formula, symmetry, case, method, remark, result
Ce3Fe2Zn3, "Cmcm, no. 63", -, ML-DFT-r2SCAN, -, plasma frequency 1.8 eV
CuRu2Si, Pnma, -, ML-DFT-r2SCAN, -, plasma frequency 3.2 eV
TaC (100) contact to 1L SnS2, -, -, ML-r2SCAN+rVV10, -, unrelaxed work of separation 1.3 J/m²
Al0.375Ga0.625N/In0.3125Al0.625Ga0.0625N on ZnO(0001), -, -, ML-HSE06 with spin–orbit coupling, this method failed a lab check, hole barrier from the first layer into the second -0.1 eV
Hf7ZnAs2, I4/mmm, "Hf migration by the vacancy mechanism, path: the easiest", ML-r2SCAN on a learned potential's paths, -, migration barrier 1.1 eV
Y3Mg2Au3, "P63/mcm, no. 193", -, ML-DFT-r2SCAN, -, plasma frequency 3.0 eV
RhAuGe2 (1 1 1), "Cmme, no. 67", -, ML-DFT-r2SCAN, -, surface energy 1.0 J/m2
silver antimony sulfide, "P21/c, no. 14", -, ML-DFT-r2SCAN, -, electronic permittivity 9
CaFe2O4-type strontium indate, -, -, ML-DFT-HSE06, -, electronic permittivity 4.0
TaSe3 (10-1)/BaPdS2 (110) contact, -, -, ML-r2SCAN+rVV10 with HSE06 band edges, this method failed a lab check, electron barrier 0.7 eV
I solute in Ta at 600 K, -, -, ML-DFT-r2SCAN, -, free energy of segregation to grain boundaries -1.2 eV
Cs4Al4Cd5Ag4Sn2S19, "P-1, no. 2", -, ML-r2SCAN+rVV10, -, electron effective mass 0.3 m_e
CaGeN2 (001)/WSe2 (0001) interface, -, -, ML-r2SCAN+rVV10 with HSE06 band edges, -, valence offset (film less substrate) -0.3 eV
LaGa26As27, "P-43n, no. 218", -, ML-DFT-r2SCAN, -, hole mass 0.5 m_e
KGdZnO3, P42/mnm, -, ML-DFT-r2SCAN, -, formation energy -2.4 eV/atom
Ga2OSeF2, "P63/m, no. 176", -, ML-DFT-r2SCAN, -, predicted band gap 2.8 eV